# Estimates from a network trained on simulations for known or invented materials

When Sr3Mg2Sn2 (space group Immm) is calculated with ML-r2SCAN, the interband ε2 (1 eV) is 11.
When Y3AuGa2 (space group P4/mmm, no. 123) is calculated with ML-r2SCAN, the interband ε2 (1 eV) is 34.